Estimated by a model fitted to DFT

crystal & symmetry & case & functional & result \\
\hline
wurtzite AlN & P63mc & Sc on Al's site next to interstitial vanadium (V, which isn't a vacancy) & ML-predicted HSE06 & binding energy (positive if they attract) (Sc_Al(0) + vanadium_i(0) → Sc_Al–vanadium_i(0)) 0.64 eV \\
θ-Al2O3 & - & nearest-neighbour pair of Li occupying one Al site and the As_Al substitutional defect & estimated HSE06 & energy lowering upon pairing, As_Al(+2) + Li_Al(-1) → As_Al–Li_Al(+1) 1.34 eV \\